Li3Ti3V5Co8Si8 (R3m), temperature: 300
functional: ML-r²SCAN
r2SCAN-BTE orientationally averaged lattice thermal conductivity at 300 K in the isotopically pure limit: 22.0 W m-1 K-1

bilayer Pt2CsSe3
functional: ML-r²SCAN+rVV10
remark: this method failed a lab check
W_sep: 0.372 J/m²

silver metasilicate (#36), interstitial copper atom
functional: an ML model of the study of a defect (r²SCAN, against HSE06's band edges)
remark: further charges may be stable
defect formation enthalpy at mid-gap EF under the growth conditions most favourable to the defect: 1.48 eV

Cs3Mo2O8 (C2/m)
functional: ML-r²SCAN+U
incompressibility: 22.0 GPa

tantalum carbide (100) contact to 1L zirconium triselenide
functional: ML-r²SCAN+rVV10
unrelaxed work of adhesion: 1.32 J/m²

Pm-3m BaNbO3(100) on I4/mmm Bi2O2Se(101)
functional: ML-r²SCAN+rVV10
remark: this method failed a lab check
ideal work of separation: 1.48 J/m²

In3SbO7 (#63)
functional: ML-r²SCAN
hole effective mass: 2.28 m_e

a-SiO2/(Lu,Ti)Ox/a-HfO2 (Lu:Ti = 75:25 in the interlayer)
functional: ML-r²SCAN
remark: a learned potential made the glass; this method failed a lab check; the HfO2 is largely crystalline
gate threshold voltage shift: -0.150 V

Ga3GeTe2 (R3m)
functional: ML-r²SCAN+rVV10
unscreened plasma frequency: 3.17 eV

Rh(111) on Sc2O3(110) (bixbyite structure)
functional: ML-r²SCAN+rVV10 with HSE06 band edges
n-type SBH: 2.66 eV

NaAs3 (#140)
functional: ML-r²SCAN, quasi-harmonic to first order
direction-averaged linear expansion coefficient αL(300 K) computed with the r2SCAN functional: 32.0 ppm/°C

(211) Sn2Si5O12 surface (#121)
functional: ML-r²SCAN
γ_surf: 1.04 J/m²

Sr4UN4 (#12)
functional: ML-r²SCAN+rVV10
predicted energy gap: 0.00 eV

gold in aluminum at 800 K
functional: ML-r²SCAN
intergranular segregation free energy: -0.43 eV

amorphous Si80Al20 oxide
functional: ML-HSE
remark: a learned potential made the glass
predicted gap with tail states: 6.10 eV

junction between bismuth scandate and K0.5Na0.5NbO3 on a (001) BiAl0.5Lu0.5O3 substrate
functional: an ML model of a dielectric-dependent hybrid+SOC
remark: this method failed a lab check
valence band offset (BiScO3 relative to K0.5Na0.5NbO3): 0.90 eV

Hf4Ti4AlB14 (#71)
functional: ML-GGA-PBEsol
ρ(300 K): 10.8 micro-ohm cm

C14H12CoCl4Pt2 (C2/c)
functional: ML-HSE
predicted energy gap: 2.98 eV

Pnma La2TiO5 (100)/I-42d copper indium sulfide (110) heterostructure
functional: ML-r²SCAN+rVV10 with HSE06 band edges
valence band offset (La2TiO5 relative to CuInS2): -2.36 eV

yttrium (0001) contact to 1L MoSSe (S side down)
functional: ML-r²SCAN+rVV10 with HSE06 band edges
remark: this method failed a lab check
n-type SBH: 0.57 eV

Nb8Ga3Hg2Sb5C (#139)
functional: ML-r²SCAN
formation enthalpy: -0.34 eV/atom

(021) Ag8Zn16B8O31Se surface (#8)
functional: ML-r²SCAN
γ_surf: 0.73 J/m²

ordered SrHf0.125Ti0.875O3 (#107), single Ti ↔ Hf site swap, charge: 0
functional: ML-r²SCAN
formation energy of a close antisite pair: -0.09 eV

MgLa5Si12ON21 (#8)
functional: ML-HSE
predicted energy gap: 4.05 eV

niobium disilicide contact to InAlP2 (001)
functional: ML-r²SCAN
interfacial energy σ: 1.31 J/m²

BeWCN4 (#156), single C ↔ N site swap, charge: 0
functional: ML-r²SCAN
formation energy of a close antisite pair: 1.39 eV

yttrium oxide chloride (#14), missing oxygen atom
functional: ML-HSE
remark: further charges may be stable
donor level (0/+) above Ev: 4.12 eV

junction between AlAs0.9375Sb0.0625 and In0.1875Ga0.8125Sb on a (001) InAs substrate
functional: ML-HSE06+SOC
remark: this method failed a lab check
valence band offset (AlAs0.9375Sb0.0625 relative to In0.1875Ga0.8125Sb): -0.86 eV

trisodium arsenide (#225)
functional: ML-r²SCAN
static k value: 24.6

NiHf3S6 (#2)
functional: ML-r²SCAN
r2SCAN-BTE orientationally averaged lattice thermal conductivity at 300 K in the isotopically pure limit: 4.1 W m-1 K-1

MgKN2 (P63/mmc), neutral N vacancy, N-rich
functional: ML-r²SCAN
E_f: 1.17 eV

YZn3 contact to In2AsP (001)
functional: ML-r²SCAN
interfacial energy σ: -0.29 J/m²